Within ML-hybrid DFT (HSE06), Cu3CrV2Se6 in C2/m, no. 12 is found to have a predicted electronic band gap of 0.30 eV.
Within ML-hybrid DFT (HSE06), Cs2ThBr5Cl in I4mm, no. 107 is found to have a predicted electronic band gap of 5.28 eV.
Within ML-DD-RSH-CAM with spin-orbit coupling, As2Mo3O14 in Cm, no. 8 is found to have a predicted electronic band gap of 4.96 eV.
Within ML-hybrid DFT (HSE06), BaSn2OSe2 in Imm2, no. 44 is found to have a predicted electronic band gap of 1.18 eV.
Within ML-hybrid DFT (HSE06), Al2(MoN2)S2 in Cmce, no. 64 is found to have a predicted electronic band gap of 1.27 eV.
Bi7CrSb24S48 in P1, no. 1 was studied in ML-hybrid DFT (HSE06), where its predicted electronic band gap equals 1.63 eV.
TlMn6BiNiSn6O21 in R-3, no. 148 was studied in ML-hybrid DFT (HSE06), where its predicted electronic band gap equals 2.34 eV.
Zr6AgB5S11 in R3, no. 146 was studied in ML-hybrid DFT (HSE06), where its predicted electronic band gap equals 0.34 eV.
Zr2S3 in P21/m, no. 11 was studied in ML-hybrid DFT (HSE06), where its predicted electronic band gap equals 0.00 eV.
Mg4ZrN4 in P-1, no. 2 was studied in ML-DD-r2SCANH, where its predicted electronic band gap equals 2.88 eV.
Within ML-hybrid DFT (HSE06), Rb2Se2O7 in C2/c, no. 15 is found to have a predicted electronic band gap of 5.43 eV.
Ca2CoAu3 in R-3m, no. 166 was studied in ML-hybrid DFT (HSE06), where its predicted electronic band gap equals 0.00 eV.
Within ML-hybrid DFT (HSE06), Sc2MgO in P63/mmc, no. 194 is found to have a predicted electronic band gap of 0.00 eV.
Within ML-hybrid DFT (HSE06), AcMoO4Br in C2/m, no. 12 is found to have a predicted electronic band gap of 3.17 eV.
GeSi4Se4S2 in I-4m2, no. 119 was studied in ML-DD-r2SCANH with spin-orbit coupling, where its predicted electronic band gap equals 2.54 eV.
Within ML-hybrid DFT (HSE06), Tl2WO6 in Pbca, no. 61 is found to have a predicted electronic band gap of 2.16 eV.